crystal & space group & case & functional & remark & result \\
\hline
Ge$_{2}$Te$_{3}$ & P-1, triclinic & bismuth-on-germanium substitution, at the chemical potential limit most favorable to the defect & ML-r²SCAN+rVV10 with HSE06 band edges & further charges may be stable & formation energy for E$_{F}$ in the middle of the band gap 0.8 eV \\
Ta$_{6}$B$_{8}$Pb$_{2}$W$_{11}$ & C2/m, monoclinic & - & ML-DFT-r2SCAN & - & orientation-averaged linear expansion coefficient α(300 K) 6 10⁻⁶/K \\
MnCo$_{2}$Ni$_{6}$ & C2/m, monoclinic & - & ML-DFT-r2SCAN & - & Drude plasma energy ħΩ_p 5.5 eV \\
CsPuI6 & R-3 & (11-20) surface & an ML model of the study of adsorption in HSE06+D4 (starting from r²SCAN+rVV10's structures) & - & adsorption energy E$_{ads}$ of CO calculated using HSE06 with the D4 dispersion correction -0.1 eV \\
LiBaYS3 & Cmcm & - & ML-r²SCAN+rVV10 & - & electron effective mass m* 0.5 mₑ \\
BiScP2Se6 & R-3 & - & ML-r²SCAN+rVV10 & - & effective mass of holes 1.4 mₑ \\
BaCaZnAs$_{2}$ & Cmc2$_{1}$, orthorhombic & - & ML-r²SCAN+rVV10 & - & electron effective mass m* 0.3 mₑ \\
CrPd4Cu3 & P4/mmm & - & ML-DFT-r2SCAN & - & room-temperature resistivity 16 micro-ohm cm \\